Estimates from a network trained on simulations for real and hypothetical materials (not calculations):

Within ML-r²SCAN, Ca2AgSn [Fm-3m, #225] is found to have a transverse sound velocity of 2.2 km/s.
VPdPtCu [I-4m2, #119] was studied in ML-r²SCAN, where its transverse sound velocity equals 2.6 km/s.
PdCoSeS3 [P3m1, #156] was studied in ML-r²SCAN+rVV10, where its transverse sound velocity equals 2.3 km/s.
PtSbTe [P213, #198] was studied in ML-r²SCAN, where its transverse sound velocity equals 2.0 km/s.
Within ML-r²SCAN, Sn4TiO6 [R-3] is found to have a transverse sound velocity of 2.0 km/s.
C2Co2Al [P4/mbm, #127] was studied in ML-r²SCAN, where its transverse sound velocity equals 4.3 km/s.
Within ML-r²SCAN, Ho2Ga [I4/mcm, #140] is found to have a transverse sound velocity of 1.8 km/s.
Within ML-r²SCAN+rVV10, AuGa2Se4 [P-42m, #111] is found to have a transverse sound velocity of 1.5 km/s.
Ag2Zn4Y [C2/m, #12] was studied in ML-r²SCAN, where its transverse sound velocity equals 2.0 km/s.
Within ML-r²SCAN, Li4Sr3Ge2N6 [Cm] is found to have a transverse sound velocity of 3.6 km/s.
Ca2IrPtZn [Imm2, #44] was studied in ML-r²SCAN, where its transverse sound velocity equals 2.1 km/s.
C13H14AgClN2O4Se2 [P-1] was studied in ML-r²SCAN+rVV10, where its transverse sound velocity equals 1.5 km/s.
Within ML-r²SCAN, W4BN [C2/m] is found to have a transverse sound velocity of 3.2 km/s.
YRuCu [Imma] was studied in ML-r²SCAN, where its transverse sound velocity equals 2.3 km/s.
Within ML-r²SCAN, SrGeIr2 [P3m1, #156] is found to have a transverse sound velocity of 2.1 km/s.
Mg5HfN5 [C2/m, #12] was studied in ML-r²SCAN, where its transverse sound velocity equals 4.3 km/s.
CoPtIn [Cmcm] was studied in ML-r²SCAN, where its transverse sound velocity equals 1.9 km/s.
Within ML-r²SCAN, GaSiSbTe [P-6m2, #187] is found to have a transverse sound velocity of 2.0 km/s.
Y2LaGa4 [Immm] was studied in ML-r²SCAN, where its transverse sound velocity equals 2.9 km/s.
Na2Pd(SbO2)4 [P21/c] was studied in ML-r²SCAN, where its transverse sound velocity equals 1.9 km/s.
Within ML-r²SCAN, Sr30CdBeO32 [P63, #173] is found to have a transverse sound velocity of 3.2 km/s.
Sc2AuAs [Cmcm, #63] was studied in ML-r²SCAN, where its transverse sound velocity equals 2.4 km/s.
Ba6Pt2I [R3, #146] was studied in ML-r²SCAN, where its transverse sound velocity equals 1.13 km/s.
Within ML-r²SCAN, Ni6Ga5Al [P2221] is found to have a transverse sound velocity of 2.7 km/s.
Within ML-r²SCAN, TiMn5Rb7 [Cm] is found to have a transverse sound velocity of 1.3 km/s.
Ra4OF6 [P42/nmc] was studied in ML-r²SCAN, where its transverse sound velocity equals 1.7 km/s.
Rh6GaSn [P4/mmm] was studied in ML-r²SCAN, where its transverse sound velocity equals 2.8 km/s.
Ba14Sc28TaCo9Sn21Ir [Cm, #8] was studied in ML-r²SCAN, where its transverse sound velocity equals 2.3 km/s.
Within ML-r²SCAN, Hf2Zn3InGaGe2Rh3 [P3m1, #156] is found to have a transverse sound velocity of 2.1 km/s.
CaYO2Cl [C2/m, #12] was studied in ML-r²SCAN, where its transverse sound velocity equals 2.8 km/s.
CaLa2InAg2Rh6 [P3m1, #156] was studied in ML-r²SCAN, where its transverse sound velocity equals 2.0 km/s.
Within ML-r²SCAN, Sc4Ir2Au [R-3m, #166] is found to have a transverse sound velocity of 2.2 km/s.